- Ca5Pt2ICl in I4/mcm, (211) surface: ML-DFT-r2SCAN work function 2.71 eV